Values estimated by a neural network.

Task: estimate the ML-DFT (r2SCAN) result for Cs1 I1 O4 (I41/a, tetragonal).
Answer: highest zone-centre LO frequency 857 cm⁻¹

Q: What does ML-DFT (r2SCAN) give for Ge1 N2 Ti4 (Cmcm, orthorhombic)?
A: The localised surface plasmon Q factor (−ε1/ε2) for 633 nm light is 0.08.